Surrogate-model predictions

{"formula": "W2B(101)/PtSi(011)", "xc": "surrogate r²SCAN+rVV10", "work of separation W_sep [J m-2]": 4.11}
{"formula": "Sr3SiO(100)/cubic ZrO2(110)", "xc": "surrogate r²SCAN+rVV10", "work of separation W_sep [J m-2]": 1.04}
{"formula": "InGaN2(100) [wurtzite (11-20)]/ZnAl2O4(100)", "xc": "surrogate r²SCAN+rVV10", "work of separation W_sep [J m-2]": 3}
{"formula": "rhombohedral CuAlO2(01-12)/RbTbS2(0001)", "xc": "surrogate r²SCAN+rVV10", "work of separation W_sep [J m-2]": 0.25}